A machine-learned model estimated all of the following values to approximate the stated functional; they are not calculations or measurements. Some random noise has been added.

Within ML-estimated r2SCAN+rVV10, the relaxed work of separation (cost per unit area of detaching the film, with the impurity on the more favourable face) for CuAu(101) bonded to SnO2(101) (rutile structure) with a sheet density of 2.9e14 H atoms per cm² in between (remark: this method failed a lab check: a work of adhesion's change between two substrates) comes to 1.3 J m⁻².
We consider the C-on-Si substitution at the interface between Eu and SiGe(001) (remark: an idealized interface), for which the ML-estimated DFT (r2SCAN) energy of segregation (dopant at the optimal interface site minus dopant in the semiconductor) is -1.4 eV.
For the trap binding energy (last interstitial only, all species neutral, positive if trapped) for an extra Ni atom between lattice sites trapped by a cluster of two N substituted next to a vacancy in diamond-cubic germanium, the ML-estimated hybrid DFT (HSE06) value is about 2.41 eV.
Note that the ML-estimated r2SCAN+rVV10 work of adhesion (energy per area to part the interface into relaxed surfaces, leaving the impurity where the energy is lower) for Ir(111) on KCl(001) (rock salt structure) with an amount of C equivalent to 1/4 ML between them (remark: this method failed a lab check: a work of adhesion's change between two substrates) is 0.3 J m⁻².
The table lists the ML-estimated hybrid DFT (HSE06) pair binding energy (energy cost of separating the pair) for neutral pair from neutral constituents for the V$_\text{Sr}$–W$_\text{Sr}$ complex in antiferrodistortive SrTiO$_{3}$ as about 3.4 eV.
ML-estimated DFT (r2SCAN) puts the best-site segregation energy for an interstitial Co atom at an interface site in the Sb/Ge(110) stack (remark: an idealized interface) at -1.2 eV.
Question: For interstitial Al next to interstitial Na in ceria (CeO2) (Fm-3m), what is the binding energy E_b for neutral pair from neutral constituents (positive = bound) in ML-estimated hybrid DFT (HSE06)? Answer: 0.9 eV.
The ML-estimated DFT (r2SCAN) prediction for the work of separation (relaxed separated slabs minus the joined interface, per unit area, with the impurity on its preferred side) of Ru(0001) in contact with YVO4(100) (zircon structure) across an interface containing F at 13.5 atoms per nm² (remark: not checked against measurements) is 0.1 J m⁻².
Modelling a single Co interstitial at the buried interface of Al-covered SiGe(001) (remark: an idealized interface) with ML-estimated DFT (r2SCAN), one finds that the segregation energy is -2.5 eV.
Applied to Bi(0001) on CoSi2(111) (fluorite structure) with Ti at a coverage of 0.86 ML between them (remark: this method has passed no lab check, and failed one on pairs that react), ML-estimated r2SCAN+rVV10 gives the relaxed work of separation as 2.0 J m⁻².
In the ML-estimated hybrid DFT (HSE06) description of the (Taᵢ–Cᵢ) defect complex in h-boron nitride, the E_b (isolated defects minus complex) for neutral defects is about 3.9 eV.
For the interface between Au(111) and NbN(001) (rock salt structure) containing 12.2 atoms/nm² of Mn (remark: not checked against measurements), the interfacial work of separation (both surfaces relaxed, impurity retained by the one that binds it more strongly) expected from ML-estimated DFT (r2SCAN) is 2.9 J m⁻².
